Estimates for ideal, clean interfaces

Q: What does ML-r²SCAN+rVV10 give for P-3m1 HfTe2(0001) on Pm-3m NiAl(110)?
A: The work of separation is 0.56 J m⁻².

Task: estimate the ML-r²SCAN+rVV10 result for YbIn(110) on top of W2B(001).
Answer: work of separation 3.2 J m⁻²